Estimates, from a fitted model

# ML-estimated band gap [eV]; ML-estimated bulk modulus [gigapascals]
MnC2(ON)2: 4.59, 47.5
Rb₀.₁₅K₀.₈₅Br: 6.96, 14.9
CuBiSN: 0.79, 80
In2NiO4: 2.60, 178
La₃SiAgSe₄.₉S₂.₁: 2.29, 60
Zn₀.₈₇Sr₀.₁₃O: 3.27, 120
Sr0.95As0.05AgSb (P63/mmc): 0.70, 46.2
NaAg₀.₁Li₀.₉ZnS₂: 3.22, 44.1
Sm₂MnFeO₆: 1.22, 163
VCuS₂: 0.73, 96
MnKI₄: 2.68, 12.5
TlAlS₂: 2.74, 33.2
Rb2.82K0.18LaI6: 3.90, 10.2
RbCa(LaO₂)₃: 5.03, 84
YbBi₂S₄Cl: 1.18, 47.6
KLuTe₂: 2.49, 31.1
SiAsS: 1.85, 20.9
Ba2Bi0.9Y0.1SbO6: 2.71, 127
Mo₀.₆₉Si₀.₃₁S₀.₂₈Se₁.₇₂: 1.41, 42.4
K₁₀Zn₄Sn₄O₁₇: 3.45, 59
Ba₃AsN: 1.06, 34.3
Cu₃LiMg₂O₆: 1.21, 116
Zn₁.₉Cd₀.₁SmGaTe₅: 1.05, 36.1
Sr₆Ge₅Se₁₆: 2.08, 37.1